Surrogate-model predictions

Formula & Theory & Remark & Result \\
\hline
Pm-3m TlBr(110) on P21/m TiS3(10-1) & ML-r²SCAN+rVV10 & - & ideal work of separation (W$_{sep}$) 0.37 J/m² \\
TiSb$_2$(101) on top of Bi$_2$SiO$_5$(100) & ML-r²SCAN+rVV10 & this method failed a lab check: work of separation & ideal work of separation (W$_{sep}$) 1.68 J/m² \\
Zr$_3$O(0001) on top of NbTe$_2$(20$\bar{1}$) & ML-r²SCAN+rVV10 & - & ideal work of separation (W$_{sep}$) 2.03 J/m² \\
Ce(001) on B-ended Ta2B(001) (CuAl2 structure) & ML-r²SCAN+rVV10 & this method has passed no lab check, and failed one on pairs that react & separation work 3.48 J/m² \\